Estimated by a model fitted to DFT

ordered Hf0.5Zr0.5O2 (Pc), (Y(Zr)–O(i)) defect complex, long-range-ordered alloy | ML-predicted HSE06 hybrid DFT | binding energy of the complex (energy cost of separating the pair) for E_F at midgap 0.11 eV
zinc blende cadmium(II) telluride (F-43m), (Ti(Cd)–Mn(i)) defect complex | surrogate HSE06 hybrid DFT | binding energy of the complex (energy cost of separating the pair) for (Ti(Cd)-Mn(i))³⁺ from Ti(Cd)²⁺ + Mn(i)⁺ -0.45 eV
diamond cubic Si (Fd-3m), interstitial Si next to interstitial vanadium (V, which isn't a vacancy) | ML-HSE06 hybrid DFT | binding energy of the complex (energy cost of separating the pair) for E_F at the CBM 2.45 eV
zinc-blende ZnS (F-43m), N on S's site next to interstitial Cu | ML-predicted HSE06 hybrid DFT | binding energy of the complex (energy cost of separating the pair) for E_F at midgap 1.09 eV
monoclinic gallium sesquioxide, (Ca(Ga)–C(i)) defect complex | ML-predicted HSE06 hybrid DFT | binding energy of the complex (energy cost of separating the pair) for E_F at midgap 1.09 eV
zinc blende ZnTe, (Li(Zn)–Nb(Zn)) defect complex | ML-predicted HSE06 hybrid DFT | binding energy of the complex (energy cost of separating the pair) for E_F at the VBM 0.38 eV
zinc blende Si0.5Ge0.5, (Zn(Si)–O(i)) defect complex, long-range-ordered alloy | ML-estimated HSE06 hybrid DFT | binding energy of the complex (energy cost of separating the pair) for (Zn(Si)-O(i))²⁻ from Zn(Si)²⁻ + O(i)⁰ 0 eV
h-BN (P63/mmc), Al on B's site next to interstitial F | ML-HSE06 hybrid DFT | binding energy of the complex (energy cost of separating the pair) for (Al(B)-F(i))⁻ from Al(B)⁰ + F(i)⁻ 1.09 eV
o-hafnium(IV) oxide (Pca21), (La(Hf)–Lu(Hf)) defect complex | ML-HSE06 hybrid DFT | binding energy of the complex (energy cost of separating the pair) for (La(Hf)-Lu(Hf))²⁺ from La(Hf)⁺ + Lu(Hf)⁺ 0.77 eV
wurtzite gallium mononitride, (In(Ga)–Si(N)) defect complex | estimated HSE06 hybrid DFT | binding energy of the complex (energy cost of separating the pair) for (In(Ga)-Si(N))⁺ from In(Ga)⁰ + Si(N)⁺ 0.08 eV
Cu2O (Pn-3m), Y on Cu's site next to a vacancy of Cu | ML-HSE06 hybrid DFT | binding energy of the complex (energy cost of separating the pair) for E_F at the VBM 1.51 eV
zinc blende gallium monophosphide, (Be(Ga)–Si(P)) defect complex | ML-estimated HSE06 hybrid DFT | binding energy of the complex (energy cost of separating the pair) for (Be(Ga)-Si(P))²⁻ from Be(Ga)⁻ + Si(P)⁻ -0.53 eV
rutile tin(IV) oxide, (S(O)–V(Sn)) defect complex | estimated HSE06 hybrid DFT | binding energy of the complex (energy cost of separating the pair) for (S(O)-V(Sn))³⁺ from S(O)³⁺ + V(Sn)⁰ 7.29 eV
theta-aluminum(III) oxide, (Mg(Al)–Nb(Al)) defect complex | ML-estimated HSE06 hybrid DFT | binding energy of the complex (energy cost of separating the pair) for (Mg(Al)-Nb(Al))⁻ from Mg(Al)⁻ + Nb(Al)⁰ 0.14 eV
β-trisilicon tetranitride (P63/m), (Al(Si)–Ga(Si)) defect complex | surrogate HSE06 hybrid DFT | binding energy of the complex (energy cost of separating the pair) for (Al(Si)-Ga(Si))⁻ from Al(Si)⁰ + Ga(Si)⁻ 0.2 eV
wurtzite ZnO (P63mc), Se on O's site next to Y on Zn's site | ML-HSE06 hybrid DFT | binding energy of the complex (energy cost of separating the pair) for (Se(O)-Y(Zn))⁺ from Se(O)⁰ + Y(Zn)⁺ -0.12 eV
α-germanium, (Al(Ge)–Cu(i)) defect complex | ML-predicted HSE06 hybrid DFT | binding energy of the complex (energy cost of separating the pair) for (Al(Ge)-Cu(i))⁰ from Al(Ge)⁻ + Cu(i)⁺ 0.42 eV
tetragonal germanium(IV) oxide, (I(O)–Si(O)) defect complex | surrogate HSE06 hybrid DFT | binding energy of the complex (energy cost of separating the pair) for (I(O)-Si(O))⁷⁺ from I(O)⁺ + Si(O)⁶⁺ -1.28 eV
rutile titanium(IV) oxide, copper interstitial defect neighboring a vanadium interstitial defect | surrogate HSE06 hybrid DFT | binding energy of the complex (energy cost of separating the pair) for (Cu(i)-vanadium(i))⁶⁺ from Cu(i)³⁺ + vanadium(i)³⁺ -0.09 eV
3C-carborundum (F-43m), (Be(Si)–Ge(Si)) defect complex | estimated HSE06 hybrid DFT | binding energy of the complex (energy cost of separating the pair) for neutral pair from neutral constituents -0.04 eV
cubic gallium(III) antimonide, (Ge(Ga)–Te(Sb)) defect complex | estimated HSE06 hybrid DFT | binding energy of the complex (energy cost of separating the pair) for neutral pair from neutral constituents 0.09 eV
zirconium(IV) silicate (I41/amd), (Be(Zr)–Re(Zr)) defect complex | estimated HSE06 hybrid DFT | binding energy of the complex (energy cost of separating the pair) for (Be(Zr)-Re(Zr))⁺ from Be(Zr)²⁻ + Re(Zr)³⁺ 1.96 eV
m-zirconium(IV) oxide, (Mn(Zr)–Sr(Zr)) defect complex | surrogate HSE06 hybrid DFT | binding energy of the complex (energy cost of separating the pair) for neutral pair from neutral constituents 0.88 eV
diamond (carbon), (P(C)–H(i)) defect complex | surrogate HSE06 hybrid DFT | binding energy of the complex (energy cost of separating the pair) for (P(C)-H(i))⁺ from P(C)⁺ + H(i)⁰ -0.22 eV
magnesium monoxide (Fm-3m), (Li(Mg)–C(i)) defect complex | surrogate HSE06 hybrid DFT | binding energy of the complex (energy cost of separating the pair) for (Li(Mg)-C(i))²⁻ from Li(Mg)⁻ + C(i)⁻ -0.07 eV
zinc blende aluminium arsenide, (Hf(Al)–O(As)) defect complex | ML-HSE06 hybrid DFT | binding energy of the complex (energy cost of separating the pair) for (Hf(Al)-O(As))⁰ from Hf(Al)⁺ + O(As)⁻ 1.4 eV
zinc blende indium monophosphide, (Sn(In)–Cl(i)) defect complex | estimated HSE06 hybrid DFT | binding energy of the complex (energy cost of separating the pair) for E_F at the CBM 0.48 eV
InGaZnO4 (P2/m), As on O's site next to Na on Ga's site, an ordered alloy | ML-HSE06 hybrid DFT | binding energy of the complex (energy cost of separating the pair) for E_F at midgap 2.96 eV
hafnium(IV) silicate (I41/amd), (Cu(Si)–Re(Si)) defect complex | ML-HSE06 hybrid DFT | binding energy of the complex (energy cost of separating the pair) for E_F at the VBM -0.35 eV
tungstenite (tungsten(IV) sulfide) (P63/mmc), (Se(S)–Mn(i)) defect complex | ML-HSE06 hybrid DFT | binding energy of the complex (energy cost of separating the pair) for E_F at midgap 0.01 eV
CuAu-I ordered In0.5Ga0.5As, (C(As)–Hf(Ga)) defect complex, long-range-ordered alloy | ML-predicted HSE06 hybrid DFT | binding energy of the complex (energy cost of separating the pair) for E_F at the CBM 0.53 eV
low quartz (silicon(IV) oxide), fluorine interstitial defect neighboring a vanadium interstitial defect | ML-HSE06 hybrid DFT | binding energy of the complex (energy cost of separating the pair) for (F(i)-vanadium(i))⁰ from F(i)⁻ + vanadium(i)⁺ 1.63 eV